C3H7NO5 (P2_1/c, No. 14) was studied in ML-hybrid DFT (HSE06), where its predicted lowest direct bandgap equals 5.96 eV.

Within ML-DFT (r2SCAN), Ra3Sc2MoO9 (radium scandium molybdenum oxide) (I-4, No. 82) is found to have an effective mass of electrons in the (001) plane of 1.68 m₀.

NiZn2 (Fm-3m) was studied in ML-DFT (r2SCAN), where its plasmonic quality factor −ε1/ε2 at 633 nm equals 0.56.

intermetallic Sc3Mg3Pd2Ir (P-62m, No. 189) was studied in ML-DFT (r2SCAN), where its plasmonic quality factor −ε1/ε2 at 633 nm equals 0.50.

Ag6SeF12 (R-3, No. 148) was studied in ML-DFT (r2SCAN), where its characteristic Debye temperature Θ equals 181 K.

Within ML-DFT (r2SCAN), SrMgSi4 (F-43m) is found to have a total DOS at the Fermi energy calculated with SOC of 0.147 per eV per atom.

Within ML-r2SCAN+rVV10 shifted to the HSE06 gap, TlHS2 (R3m) is found to have a threshold energy for direct absorption of 10 per micrometer of 2.70 eV.

Within ML-r2SCAN with HSE06 band edges, interstitial H in SrCa2ZnF8 (P2/m) (remark: further charges may be stable) is found to have a donor level (+1/0) below Ec of 2.39 eV.